Machine-learning estimates, not calculations

Within estimated r2SCAN, the W_C-V_C pair carrying total charge 0 in 4H-SiC is found to have a hopping barrier for long-range diffusion of 4.84 eV.

Within ML-predicted HSE06, S_O + V_O complex [-2] in monoclinic HfO2 is found to have a hopping barrier for long-range diffusion of 3.5 eV.